Surrogate-model predictions

We ran ML-r2SCAN+rVV10 on ScGe2(010) (Cmcm) on an YSi(001) (Cmcm) substrate and found that its work of separation is 2.11 J/m². When HfW2(110) (Fd-3m) on a BiAlO3(11-20) (R3c) substrate is calculated with ML-r2SCAN+rVV10 (remark: this method failed a lab check: work of separation), the work of separation is 4.38 J/m². We ran ML-r2SCAN+rVV10 on CsHgF3(100) (Pm-3m) on a CdZnTe2(001) (P-4m2) [zincblende (100)] substrate and found that its work of separation is 1 J/m². We ran ML-r2SCAN+rVV10 on Ti(0001) (P6_3/mmc) on a GaSb(100) (F-43m) substrate (remark: this method failed a lab check: work of separation) and found that its work of separation is 2.79 J/m². We ran ML-r2SCAN+rVV10 on R-3m PdCoO2(01-12) on I4/mcm TiSb2(112) and found that its work of separation is 1.88 J/m². When Er(0001) (P6_3/mmc) on a RuB2(001) (Pmmn) substrate is calculated with ML-r2SCAN+rVV10, the work of separation is 4.04 J/m². When CuSe2(101) (Pnnm) on a CuSbS2(001) (Pnma) substrate is calculated with ML-r2SCAN+rVV10 (remark: this method failed a lab check: work of separation), the work of separation is 0.46 J/m². We ran ML-r2SCAN+rVV10 on I41/amd Sn(101) on Ibam V6Si5(011) and found that its work of separation is 2.06 J/m². We ran ML-r2SCAN+rVV10 on Sr3P4(100) (Fdd2) on a CaSe(100) (Fm-3m) substrate and found that its work of separation is 0.83 J/m². When Cu3Sn(001) (Pmmn) on a HfW2(100) (Fd-3m) substrate is calculated with ML-r2SCAN+rVV10, the work of separation is 3.6 J/m². When TbN(100) (Fm-3m) on a Ba3SiO5(001) (I4/mcm) substrate is calculated with ML-r2SCAN+rVV10, the work of separation is 0.75 J/m². We ran ML-r2SCAN+rVV10 on Cr3C2(001) (Pnma) on a Co2AlSi2(0001) (P-3m1) substrate and found that its work of separation is 3.9 J/m².